Surrogate-model predictions

Task: estimate the ML-predicted r²SCAN+rVV10 result for Fm-3m KI(110) on Fm-3m HfO2(110).
Answer: W_sep 0.52 J/m²